Task: estimate the ML model of a dielectric-dependent hybrid + spin-orbit coupling result for BaSn0.25Ti0.75O3/SrHfO3 on SrHf0.25Ti0.75O3(001) (remark: this method failed a lab check).
Answer: ΔE$_c$ (SrHfO$_3$ relative to BaSn$_{0.25}$Ti$_{0.75}$O$_3$) 2.41 eV

Task: estimate the ML model of a dielectric-dependent hybrid + spin-orbit coupling result for the PbHfO$_3$/KTaO$_3$ heterojunction on a (001) CaZr$_{0.75}$Ti$_{0.25}$O$_3$ substrate (remark: this method failed a lab check).
Answer: ΔE$_c$ (KTaO$_3$ relative to PbHfO$_3$) -0.19 eV

Task: estimate the ML model of a dielectric-dependent hybrid + spin-orbit coupling result for the SrTi$_{0.5}$Sn$_{0.5}$O$_3$/LaScO$_3$ heterojunction on a (001) KTaO$_3$ substrate (remark: this method failed a lab check).
Answer: ΔE$_c$ (LaScO$_3$ relative to SrSn$_{0.5}$Ti$_{0.5}$O$_3$) 1.33 eV

Task: estimate the ML model of a dielectric-dependent hybrid + spin-orbit coupling result for the Na$_{0.5}$K$_{0.5}$NbO$_3$/SrSnO$_3$ heterojunction on a (001) GdScO$_3$ substrate (remark: this method failed a lab check).
Answer: ΔE$_c$ (SrSnO$_3$ relative to K$_{0.5}$Na$_{0.5}$NbO$_3$) 0.83 eV

Task: estimate the ML model of a dielectric-dependent hybrid + spin-orbit coupling result for the NaSbO$_3$/LaScO$_3$ heterojunction on a (001) PbGeO$_3$ substrate (remark: this method failed a lab check).
Answer: ΔE$_c$ (LaScO$_3$ relative to NaSbO$_3$) 3.36 eV

Task: estimate the ML model of a dielectric-dependent hybrid + spin-orbit coupling result for β-Al0.25In0.25Ga1.5O3/β-Al0.5In0.5GaO3 on β-Al0.5In0.5GaO3(010) (remark: this method failed a lab check).
Answer: ΔE$_c$ (β-Al$_{0.5}$In$_{0.5}$GaO$_3$ relative to β-Al$_{0.25}$In$_{0.25}$Ga$_{1.5}$O$_3$) -0.03 eV

Task: estimate the ML model of a dielectric-dependent hybrid + spin-orbit coupling result for the KTaO$_3$/Ca$_{0.5}$Sr$_{0.5}$TiO$_3$ heterojunction on a (001) SrTiO$_3$ substrate (remark: this method failed a lab check).
Answer: ΔE$_c$ (Sr$_{0.5}$Ca$_{0.5}$TiO$_3$ relative to KTaO$_3$) 0.17 eV

Task: estimate the ML model of a dielectric-dependent hybrid + spin-orbit coupling result for β-AlIn0.25Ga0.75O3/β-Al1.25In0.5Ga0.25O3 on β-Al0.5In0.25Ga1.25O3(010) (remark: this method failed a lab check).
Answer: ΔE$_c$ (β-Al$_{1.25}$In$_{0.5}$Ga$_{0.25}$O$_3$ relative to β-AlIn$_{0.25}$Ga$_{0.75}$O$_3$) -0.21 eV